| compound | space group | system | method | ionization energy [eV] |
|---|---|---|---|---|
| Sr11InP9 | Iba2 | (100) slab, from the bulk band edges | ML-HSE | 3.92 |
| CaAl2O4 (monocalcium aluminate) | Fd-3m | (110) slab, from the bulk band edges | ML-HSE | 6.28 |
| Zn2ZrO4 | Imma | (011) slab, from the bulk band edges | ML-HSE | 6.04 |
| Cu2CdSiSe4 | I-42m | (102) slab, from the bulk band edges | ML-HSE | 5.73 |
| BaCa2Ge3O9 | P-1 | (011) slab, from the bulk band edges | ML-r2SCAN+U | 6.60 |
| Nb2O5 (niobium(V) oxide) | Pmmn | (001) slab, from the bulk band edges | ML-HSE | 9.37 |
| Sr3TiTa4O15 | Pc | (010) slab, from the bulk band edges | ML-r²SCAN | 6.83 |
| Mn7Si3O14 | P21 | (001) surface, from the bulk band edges | ML-HSE | 6.23 |